Properties predicted by machine learning for known or invented materials

With ML-DFT (PBEsol), we obtain for TaBeB in No. 194 a bulk modulus B of 255 GPa.
Calculations on Ag2BeSnSe4 in I-42m with ML-r2SCAN+rVV10 yield a bulk modulus B of 59 GPa.
With ML-DFT (r2SCAN), we obtain for ZnTa5Nb4 in P4/mmm a bulk modulus B of 180 GPa.
With ML-r2SCAN+D4, we obtain for In$_{6}$Ga$_{2}$As$_{2}$S$_{13}$ in No. 58 a bulk modulus B of 37.6 GPa.
With ML-DFT (r2SCAN), we obtain for Dy$_{5}$Zr in No. 12 a bulk modulus B of 44.3 GPa.
Calculations on MgAl$_{2}$CN$_{4}$ in No. 121 with ML-DFT (r2SCAN) yield a bulk modulus B of 169 GPa.
With ML-r2SCAN+rVV10, we obtain for Sr$_{2}$SnBiN in No. 123 a bulk modulus B of 54 GPa.
With ML-DFT (r2SCAN), we obtain for Ce$_{3}$N$_{4}$ in No. 166 a bulk modulus B of 158 GPa.
Calculations on C$_{20}$H$_{16}$N$_{2}$O$_{2}$ in No. 2 with ML-r2SCAN+rVV10 yield a bulk modulus B of 14.1 GPa.
With ML-r2SCAN+rVV10, we obtain for CsKAg$_{4}$Te$_{2}$Se in No. 129 a bulk modulus B of 30.5 GPa.
Calculations on Cu$_{2}$MgGeTe$_{3}$S in No. 8 with ML-r2SCAN+rVV10 yield a bulk modulus B of 58 GPa.
With ML-DFT (r2SCAN), we obtain for CaSmY$_{2}$ZnSi$_{4}$ in No. 63 a bulk modulus B of 81 GPa.
Calculations on Zr5RuCu4 in P4/mmm with ML-DFT (r2SCAN) yield a bulk modulus B of 137 GPa.
With ML-DFT (r2SCAN), we obtain for Zr$_{12}$In$_{3}$Co$_{8}$Sn in No. 123 a bulk modulus B of 119 GPa.
Calculations on Cd$_{2}$Ga$_{2}$Sb$_{3}$ in No. 12 with ML-r2SCAN+rVV10 yield a bulk modulus B of 45.7 GPa.
With ML-DFT (PBEsol), we obtain for SrPtCu4 in P4/mnc a bulk modulus B of 110 GPa.
With ML-DFT (r2SCAN), we obtain for LaCuAl in No. 14 a bulk modulus B of 65 GPa.
Calculations on Pt$_{2}$Nb$_{5}$ in No. 139 with ML-r2SCAN+rVV10 yield a bulk modulus B of 219 GPa.
Calculations on NaTaSO$_{6}$ in No. 146 with ML-DFT (PBEsol) yield a bulk modulus B of 72 GPa.
With ML-DFT (r2SCAN), we obtain for Rh$_{3}$Pt$_{2}$Ga$_{3}$ in No. 71 a bulk modulus B of 218 GPa.
Calculations on NaLaTa$_{2}$O$_{7}$ in No. 119 with ML-DFT (r2SCAN) yield a bulk modulus B of 109 GPa.
Calculations on GaW$_{3}$(PO$_{4}$)$_{6}$ in No. 1 with ML-r2SCAN+U yield a bulk modulus B of 60 GPa.
With ML-r2SCAN+rVV10, we obtain for In$_{2}$BiTe$_{4}$AsSe$_{2}$ in No. 15 a bulk modulus B of 27.5 GPa.
With ML-r2SCAN+rVV10, we obtain for RaSe$_{2}$ in No. 15 a bulk modulus B of 31.3 GPa.